| compound | functional | remark | Young's modulus [GPa] |
|---|---|---|---|
| amorphous Sb22Bi7Se49S22 | ML-r2SCAN+rVV10 | a learned potential made the glass | 18.8 |
| a-Si17Al15.1Ca5.7O62.3 | ML-r2SCAN+rVV10 | a learned potential made the glass | 84 |
| a-Al20.2La15.4Si4.9O52.4N7.1 | ML-r2SCAN+rVV10 | a learned potential made the glass | 100 |
| amorphous Zn67Sn15In12Ga6 oxide | ML-r2SCAN+rVV10 | a learned potential made the glass | 104 |
| amorphous Ge40As16Te33Se11 | ML-r2SCAN+rVV10 | a learned potential made the glass | 28.4 |
| amorphous germanium-silicon-selenium (44 at.% Ge, 26 at.% Si and 30 at.% Se) | ML-r2SCAN+rVV10 | a learned potential made the glass | 57 |
| a-Si27.4B7.3Al3.9O41.2N20.3 | ML-r2SCAN+rVV10 | a learned potential made the glass | 110 |
| a-La32.8Si8.2O46.1N13 | ML-r2SCAN+rVV10 | a learned potential made the glass | 79 |
| a-Sn21.7Si11.7O66.7 | ML-r2SCAN+rVV10 | a learned potential made the glass | 91 |
| a-In36.7W1.2Sn1.2O60.9 | ML-r2SCAN+rVV10 | a learned potential made the glass | 107 |
| a-Ga16.4Lu12.4Al11.2O60 | ML-r2SCAN+rVV10 | a learned potential made the glass | 117 |
| amorphous Si52Fe48 oxide | ML-r2SCAN+rVV10 | a learned potential made the glass | 65 |
| amorphous Mg55In26Si19 oxide | ML-r2SCAN+rVV10 | a learned potential made the glass | 112 |
| a-Nb14.2Ti11.8Hf5O69 | ML-r2SCAN+rVV10 | a learned potential made the glass | 98 |
| amorphous gallium-arsenic-antimony-tellurium (30 at.% Ga, 36 at.% As, 4 at.% Sb and 30 at.% Te) | ML-r2SCAN+rVV10 | a learned potential made the glass | 36.8 |
| amorphous Sn38Zn34Ga17In11 oxide | ML-r2SCAN+rVV10 | a learned potential made the glass | 115 |
| a-Nb25.18La1.76Si1.46Ta0.88O70.72 | ML-r2SCAN+rVV10 | a learned potential made the glass | 66 |
| amorphous Si87P13 | ML-r2SCAN | a learned potential made the glass; the modulus is about 15% above a fully relaxed glass's | 95 |
| amorphous cobalt-germanium-antimony (32 at.% Co, 59 at.% Ge and 9 at.% Sb) | ML-r2SCAN+rVV10 | a learned potential made the glass | 81 |
| a-Ga36.3W2.3O61.4 | ML-r2SCAN+rVV10 | a learned potential made the glass | 105 |
| amorphous TiO2–B2O3 (83 mol% TiO2, 17 mol% B2O3) | ML-r2SCAN+rVV10 | a learned potential made the glass | 99 |
| amorphous Al58La23Ni19 oxide | ML-r2SCAN+rVV10 | a learned potential made the glass | 109 |
| amorphous cobalt-boron-phosphorus (49 at.% Co, 33 at.% B and 18 at.% P) | ML-r2SCAN | a learned potential made the glass; the modulus is about 15% above a fully relaxed glass's | 196 |
| zirconium-barium-boron-phosphorus amorphous alloy (70 at.% Zr, 18 at.% Ba, 7 at.% B and 5 at.% P) | ML-r2SCAN | a learned potential made the glass; the modulus is about 15% above a fully relaxed glass's | 42.8 |
| amorphous Au38B30Co25Cr7 | ML-r2SCAN | a learned potential made the glass; the modulus is about 15% above a fully relaxed glass's | 100 |
| cobalt-copper-silicon-boron amorphous alloy (70 at.% Co, 8 at.% Cu, 14 at.% Si and 8 at.% B) | ML-r2SCAN | a learned potential made the glass; the modulus is about 15% above a fully relaxed glass's | 161 |
| amorphous silicon-antimony-selenium (7 at.% Si, 14 at.% Sb and 79 at.% Se) | ML-r2SCAN+rVV10 | a learned potential made the glass | 14.5 |
| cobalt-tungsten-phosphorus amorphous alloy (85 at.% Co, 3 at.% W and 12 at.% P) | ML-r2SCAN | a learned potential made the glass; the modulus is about 15% above a fully relaxed glass's | 163 |
| amorphous Si69B17C7N7 at 2.042 g/cm³ | ML-r2SCAN+rVV10 | a learned potential made the glass | 104 |
| amorphous zinc-silicon (44 at.% Zn and 56 at.% Si) | ML-r2SCAN | a learned potential made the glass; the modulus is about 15% above a fully relaxed glass's | 86 |
| amorphous Sb64Te12S24 | ML-r2SCAN+rVV10 | a learned potential made the glass | 26.1 |
| a-Al21In8.4Ge6.1Ti2.7O61.8 | ML-r2SCAN+rVV10 | a learned potential made the glass | 126 |